## a-Ge–As–Se–S (21 at.% Ge, 7 at.% As, 69 at.% Se and 3 at.% S)
ML-r²SCAN+rVV10 results
remark: a learned potential made the glass
Young's modulus (Y): 13 GPa

## a-Ga–Te–Se–S (10 at.% Ga, 49 at.% Te, 8 at.% Se and 33 at.% S)
ML-r²SCAN+rVV10 results
remark: a learned potential made the glass
Young's modulus (Y): 21 GPa

## a-Fe–Mo–P (86 at.% Fe, 6 at.% Mo and 8 at.% P)
ML-r²SCAN results
remark: a learned potential made the glass; the modulus is about 15% above a fully relaxed glass's
Young's modulus (Y): 147 GPa

## amorphous Si59La33C8 oxide
ML-r²SCAN+rVV10 results
remark: a learned potential made the glass
Young's modulus (Y): 68 GPa

## a-Zr–Ta–N (44 at.% Zr, 23 at.% Ta and 33 at.% N, 2.446 g/cc)
ML-r²SCAN+rVV10 results
remark: a learned potential made the glass
Young's modulus (Y): 182 GPa

## amorphous silicon germanium gallium oxide (Ge/(Si+Ge+Ga) = 0.14, Ga/(Si+Ge+Ga) = 0.08)
ML-r²SCAN+rVV10 results
remark: a learned potential made the glass
Young's modulus (Y): 63 GPa

## a-Ni–Zr–Si (54 at.% Ni, 23 at.% Zr and 23 at.% Si)
ML-r²SCAN results
remark: a learned potential made the glass; the modulus is about 15% above a fully relaxed glass's
Young's modulus (Y): 137 GPa

## amorphous Ge26Sb23S51
ML-r²SCAN+rVV10 results
remark: a learned potential made the glass
Young's modulus (Y): 26 GPa

## a-Si–Te–Se (34 at.% Si, 25 at.% Te and 41 at.% Se)
ML-r²SCAN+rVV10 results
remark: a learned potential made the glass
Young's modulus (Y): 14 GPa

## amorphous Si60Ca27Zr13 oxide
ML-r²SCAN+rVV10 results
remark: a learned potential made the glass
Young's modulus (Y): 73 GPa

## a-InNbSnOx (In:Nb:Sn = 50:30:20)
ML-r²SCAN+rVV10 results
remark: a learned potential made the glass
Young's modulus (Y): 103 GPa

## a-LaScZrOx (La:Sc:Zr = 75:16:9)
ML-r²SCAN+rVV10 results
remark: a learned potential made the glass
Young's modulus (Y): 88 GPa

## amorphous Al55Hf26Si13La6 oxide
ML-r²SCAN+rVV10 results
remark: a learned potential made the glass
Young's modulus (Y): 130 GPa

## amorphous Fe20Ni23Co34P23
ML-r²SCAN results
remark: a learned potential made the glass; the modulus is about 15% above a fully relaxed glass's
Young's modulus (Y): 147 GPa

## amorphous Si39Y26Ta18P17 oxide
ML-r²SCAN+rVV10 results
remark: a learned potential made the glass
Young's modulus (Y): 74 GPa

## a-Co–Ta–Si–C (23 at.% Co, 11 at.% Ta, 3 at.% Si and 63 at.% C, 2.580 g/cc)
ML-r²SCAN+rVV10 results
remark: a learned potential made the glass
Young's modulus (Y): 274 GPa